Machine-learning estimates, not calculations

Formula  Method  Remark  Result
CuAu(101)/RuO2(101) (rutile structure)  ML-estimated r2SCAN+rVV10  this method has passed no lab check, and failed one on pairs that react  interfacial cleavage energy 1.52 J/m2
P-421c Pd4S(100) on Cmcm ZrGe2(010)  ML-estimated r2SCAN+rVV10  -  work of separation (WoS) 3.88 J/m2
film of Na(100) on BaS(100)  ML-estimated r2SCAN+rVV10  this method failed a lab check: work of separation  work of separation (WoS) 0.3 J/m2
film of La2O2Te(101) on trigonal La2O3(0001)  ML-estimated r2SCAN+rVV10  -  work of separation (WoS) 0.74 J/m2
film of Ta2GaC(0001) on YH2(110)  ML-estimated r2SCAN+rVV10  -  work of separation (WoS) 2.07 J/m2
film of BaS(100) on BaMg2P2(0001)  ML-estimated r2SCAN+rVV10  -  work of separation (WoS) 0.59 J/m2
film of TiB2(0001) on CaNb2O6(010)  ML-estimated r2SCAN+rVV10  this method failed a lab check: work of separation  work of separation (WoS) 2.89 J/m2
film of TiSi(210) on TaAs(001)  ML-estimated r2SCAN+rVV10  -  work of separation (WoS) 4.08 J/m2
Fm-3m KI(110) on Pnma Sr3SiO(100)  ML-estimated r2SCAN+rVV10  -  work of separation (WoS) 0.55 J/m2
Pnnm PtGe2(010) on P63/mmc Lu(0001)  ML-estimated r2SCAN+rVV10  -  work of separation (WoS) 3.19 J/m2
Fm-3m Au(100) on I4/m Ti5Se4(100)  ML-estimated r2SCAN+rVV10  -  work of separation (WoS) 1.43 J/m2
film of ScB2(10-11) on Sc2S3(001)  ML-estimated r2SCAN+rVV10  this method failed a lab check: work of separation  work of separation (WoS) 1.36 J/m2
film of Ag2SiO3(001) on ZnCO3(10-14)  ML-estimated r2SCAN+rVV10  -  work of separation (WoS) 0.76 J/m2
Pt(111) on SiO2(110) (rutile structure)  ML-estimated r2SCAN+rVV10  this method failed a lab check: a work of adhesion's change between two substrates  interfacial cleavage energy 0.73 J/m2
Cmcm TiSi2(010) on P6/mmm NbAu2(11-20)  ML-estimated r2SCAN+rVV10  -  work of separation (WoS) 3.68 J/m2
film of Zr3O(10-11) on Li(110)  ML-estimated r2SCAN+rVV10  -  work of separation (WoS) 1.79 J/m2